Zn2MnSnO6 (space group P-1); ML-HSE06 hybrid DFT; predicted band gap: 3.12 eV
InGeO4 (space group P21/c); ML-HSE06 hybrid DFT; predicted band gap: 2.72 eV
YGaTe3 (space group Cmc21); ML-HSE06 hybrid DFT; predicted band gap: 1.06 eV
Gd2Ta3Bi2TeIr4 (space group R3m); ML-HSE06 hybrid DFT; predicted band gap: 0.43 eV
AuIn18P5S36 (space group Pm); ML-HSEsol; predicted band gap: 1.17 eV
calcium bromide (CaBr2) (space group Pnnm); ML-GW (G0W0@r²SCAN); predicted band gap: 7.54 eV
NaCdCu2Au2Se6 (space group P1); ML-HSE06+D3; predicted band gap: 0.00 eV
Mg3V2Si4O14 (space group C2/c); ML-HSE06 hybrid DFT; predicted band gap: 3.21 eV